Estimates, from a fitted model

# ML-estimated Debye temperature θ_D [kelvin]; ML-estimated bulk modulus B [gigapascals]
Ir4LaSi12: 395 170
GdAlPd2: 225 100
Nb4Sb20Se: 251 68
hexagonal Cu0.9Sr0.1O [P63mc, #186]: 377 130
Ca2MgMoSe6: 219 40
Cu2.64P0.25S0.75Te2: 208 59
HoH6S2BrO9: 300 31
orthorhombic SbAu [Imma, #74]: 148 70